ML-HSE06 hybrid DFT gives the (10-10) surface of Ga6(BO3)5F3 (P63/m) (from the bulk band edges) an ionization potential of 9.9 eV.
ML-r2SCAN meta-GGA predicts that the orthorhombic Ag₂O₄S (010) surface (Fddd, #70) (from the bulk band edges) has an ionization potential of 6.4 eV.
ML-r2SCAN+U gives the (001) surface of SrTi(YO4)2 (C2/m) (from the bulk band edges) an ionization potential of 3.8 eV.
ML-HSE06 hybrid DFT predicts that the orthorhombic O₂Pt (010) surface (Pbcn, #60) (from the bulk band edges) has an ionization potential of 8.2 eV.
ML-r2SCAN meta-GGA predicts that the (113) surface of CsCu5Se3 (Pmma) (from the bulk band edges) has an ionization potential of 3.8 eV.
ML-HSE06 hybrid DFT predicts that the tetragonal FInO (001) surface (P4/nmm, #129) (from the bulk band edges) has an ionization potential of 9.3 eV.
ML-HSE06 hybrid DFT predicts that the cubic F₆TiZn (110) surface (Fm3̄m, #225) (from the bulk band edges) has an ionization potential of 11.5 eV.
ML-HSE06 hybrid DFT gives the orthorhombic CuS₅ScSn₂ (110) surface (Cmc2₁, #36) (from the bulk band edges) an ionization potential of 5.5 eV.